Predictions of a model fitted to DFT for known or invented materials (not simulated directly).

[ML-HSE06] C17H20ClN in Pnma, no. 62: predicted band gap E_g = 4.52 eV
[ML-HSE06] GaCo3SbAs2O13 in P-42m, no. 111: predicted band gap E_g = 2.70 eV
[ML-HSE06] Ru11TcO47Br in P1, no. 1: predicted band gap E_g = 2.74 eV
[ML-HSEsol] Na3LiBe2F8 in P21/c: predicted band gap E_g = 9.81 eV
[ML-HSE06] Np2AlFeBr12 in P-31m, no. 162: predicted band gap E_g = 2.37 eV
[ML-HSE06] NiAlAtO6 in P42nm: predicted band gap E_g = 1.12 eV
[ML-HSE06] Ba5SnSb2 in Pnma, no. 62: predicted band gap E_g = 0.66 eV
[ML-HSE06] BaTcH9 in C2, no. 5: predicted band gap E_g = 4.52 eV